Estimates, from a fitted model

compound | ML-estimated Young's modulus [GPa]
HfNiC₂ 308
AlFe₃O (No. 221) 249
Al₁₁Pt₂ (No. 217) 154
Pt₀.₉Ti₀.₁ 231
Y₂Ni (No. 140) 49.7
Dy₂Gd₃Cu₉P₇ 143
Ba0.42Ni4Sb4.35Sn7.65 107
Ba₃Re₂O₇ 162